Predictions of a model fitted to DFT for possibly hypothetical materials (not first-principles results)

formula	method	remark	ΔVt [V]
amorphous SiO2/HfO2 with an oxide layer of 75% Ba and 25% Nd	ML-r²SCAN	a learned potential made the glass; this method failed a lab check; the HfO2 is largely crystalline	-1.200
a-SiO₂/a-HfO₂ (oxide layer: 50% Li + 50% Sr)	ML-r²SCAN	a learned potential made the glass; this method failed a lab check; the HfO2 is largely crystalline	-1.048
a-SiO₂/a-HfO₂ (oxide layer: 75% Mo + 25% Gd)	ML-r²SCAN	a learned potential made the glass; this method failed a lab check; the HfO2 is largely crystalline	-0.271
amorphous SiO₂/HfO₂ with a mixed-oxide dipole layer (50% Pa, 50% La, 3.6×10¹⁴ cations/cm²)	ML-r²SCAN	a learned potential made the glass; this method failed a lab check; the HfO2 is largely crystalline	-0.348
a-SiO₂/a-HfO₂ (oxide layer: 75% Te + 25% Al)	ML-r²SCAN	a learned potential made the glass; this method failed a lab check; the HfO2 is largely crystalline	-0.661
a-SiO₂/a-HfO₂ (oxide layer: 75% Tc + 25% Hg)	ML-r²SCAN	a learned potential made the glass; this method failed a lab check; the HfO2 is largely crystalline	-0.432
amorphous SiO2/HfO2 with an oxide layer of 50% Al and 50% Zr	ML-r²SCAN	a learned potential made the glass; this method failed a lab check; the HfO2 is largely crystalline	0.038
amorphous SiO₂/HfO₂ with a mixed-oxide dipole layer (50% Mg, 50% Sm, 3.6×10¹⁴ cations/cm²)	ML-r²SCAN	a learned potential made the glass; this method failed a lab check; the HfO2 is largely crystalline	-0.430
a-SiO₂/a-HfO₂ (oxide layer: 75% Ta + 25% Ca)	ML-r²SCAN	a learned potential made the glass; this method failed a lab check; the HfO2 is largely crystalline	-0.316
a-SiO₂/a-HfO₂ (oxide layer: 75% Rb + 25% U)	ML-r²SCAN	a learned potential made the glass; this method failed a lab check; the HfO2 is largely crystalline	-1.337
a-SiO₂/a-HfO₂ (oxide layer: 75% Nb + 25% Tc)	ML-r²SCAN	a learned potential made the glass; this method failed a lab check; the HfO2 is largely crystalline	-0.294
amorphous SiO2/HfO2 with an oxide layer of 75% B and 25% V	ML-r²SCAN	a learned potential made the glass; this method failed a lab check; the HfO2 is largely crystalline	-0.163
a-SiO₂/a-HfO₂ (oxide layer: 75% Mg + 25% Gd)	ML-r²SCAN	a learned potential made the glass; this method failed a lab check; the HfO2 is largely crystalline	-0.375
amorphous SiO2/HfO2 with an oxide layer of 50% Ag and 50% Rb	ML-r²SCAN	a learned potential made the glass; this method failed a lab check; the HfO2 is largely crystalline	-1.546
amorphous SiO2/HfO2 with an oxide layer of 50% Sc and 50% Y	ML-r²SCAN	a learned potential made the glass; this method failed a lab check; the HfO2 is largely crystalline	-0.261
a-SiO₂/a-HfO₂ (oxide layer: 50% La + 50% Sn)	ML-r²SCAN	a learned potential made the glass; this method failed a lab check; the HfO2 is largely crystalline	-0.366
a-SiO₂/a-HfO₂ (oxide layer: 75% Sc + 25% In)	ML-r²SCAN	a learned potential made the glass; this method failed a lab check; the HfO2 is largely crystalline	-0.115
amorphous SiO2/HfO2 with an oxide layer of 75% Be and 25% C	ML-r²SCAN	a learned potential made the glass; this method failed a lab check; the HfO2 is largely crystalline	0.060
amorphous SiO₂/HfO₂ with a mixed-oxide dipole layer (50% Gd, 50% Y, 3.6×10¹⁴ cations/cm²)	ML-r²SCAN	a learned potential made the glass; this method failed a lab check; the HfO2 is largely crystalline	-0.425
a-SiO₂/a-HfO₂ (oxide layer: 75% W + 25% Pm)	ML-r²SCAN	a learned potential made the glass; this method failed a lab check; the HfO2 is largely crystalline	-0.279
amorphous SiO2/HfO2 with an oxide layer of 75% Sm and 25% Al	ML-r²SCAN	a learned potential made the glass; this method failed a lab check; the HfO2 is largely crystalline	-0.388
a-SiO₂/a-HfO₂ (oxide layer: 75% Ag + 25% Al)	ML-r²SCAN	a learned potential made the glass; this method failed a lab check; the HfO2 is largely crystalline	-0.799
amorphous SiO2/HfO2 with an oxide layer of 75% Zr and 25% Y	ML-r²SCAN	a learned potential made the glass; this method failed a lab check; the HfO2 is largely crystalline	-0.152
a-SiO₂/a-HfO₂ (oxide layer: 75% Sn + 25% Sm)	ML-r²SCAN	a learned potential made the glass; this method failed a lab check; the HfO2 is largely crystalline	-0.137
amorphous SiO2/HfO2 with an oxide layer of 75% Mg and 25% W	ML-r²SCAN	a learned potential made the glass; this method failed a lab check; the HfO2 is largely crystalline	-0.258
amorphous SiO2/HfO2 with an oxide layer of 75% Ag and 25% Ga	ML-r²SCAN	a learned potential made the glass; this method failed a lab check; the HfO2 is largely crystalline	-0.795
a-SiO₂/a-HfO₂ (oxide layer: 50% Y + 50% Zr)	ML-r²SCAN	a learned potential made the glass; this method failed a lab check; the HfO2 is largely crystalline	-0.230
a-SiO₂/a-HfO₂ (oxide layer: 50% P + 50% Y)	ML-r²SCAN	a learned potential made the glass; this method failed a lab check; the HfO2 is largely crystalline	-0.332
VO_x-inserted amorphous SiO₂/HfO₂ at a cation dose of 3.6×10¹⁴ cm⁻²	ML-r²SCAN	a learned potential made the glass; this method failed a lab check; the HfO2 is largely crystalline	-0.233
a-SiO₂/a-HfO₂ (oxide layer: 75% Sr + 25% Ba)	ML-r²SCAN	a learned potential made the glass; this method failed a lab check; the HfO2 is largely crystalline	-1.231
amorphous SiO2/HfO2 with an oxide layer of 50% Be and 50% Ho	ML-r²SCAN	a learned potential made the glass; this method failed a lab check; the HfO2 is largely crystalline	-0.183
a-SiO₂/a-HfO₂ (oxide layer: 75% Nb + 25% Ag)	ML-r²SCAN	a learned potential made the glass; this method failed a lab check; the HfO2 is largely crystalline	-0.443